About these data: all values are estimated by a machine-learned model of the named method and are neither calculated nor measured. Some random noise has been added.

For a single N atom replacing Si at the buried interface of Mo (bcc)-covered Si(111) (remark: an idealized interface), we find the ML-predicted r2SCAN best-site segregation energy to be -2.3 eV.
Within the ML-predicted r2SCAN approximation, the interfacial segregation energy (energy at the preferred interface site, taking the semiconductor interior as zero) for the RhSb/Si(001) heterointerface hosting an interstitial Sc atom (remark: an idealized interface) takes the value -2.75 eV.
The ML-predicted r2SCAN work of separation (relaxed, with the impurity staying on whichever surface gives the lower energy) for the Ti(0001)/TeO2(101) (paratellurite structure) junction incorporating a sheet density of 7.0e14 Mn atoms per cm² (remark: not checked against measurements) is 4.6 J/m².
In this work, the total neutral-cluster binding energy for a complex of one vacancy and two Mg and two C on adjoining lattice sites in germanium at the ML-predicted HSE06 level is about 1.8 eV.
ML-predicted r2SCAN puts the separation energy per unit area (after relaxation, impurity kept on the side that minimizes the energy) for Ru(0001)/PdCoO2(01-12) (delafossite structure) with 7.3e14 Cr atoms per square centimetre between film and substrate (remark: not checked against measurements) at 2.91 J/m².
Question: For the first-neighbour pair formed by a single vanadium atom replacing Si and Fe on the Si sublattice in SiGe, ordered as zinc blende (the real alloy is random) (remark: all defects neutral), what is the pairwise binding energy in ML-predicted HSE06? Answer: 1.4 eV.
The pair binding energy (neutral charge states, negative if unbound) obtained with ML-predicted HSE06 for one Fe atom in an interstitial position next to Au at an interstitial site in In2O3 is 0.7 eV.
Evaluating the neutral-state binding energy for an adsorbed H atom adjacent to As at a site normally held by Se in monolayer WSe2 with ML-predicted HSE06 gives about 2.2 eV.
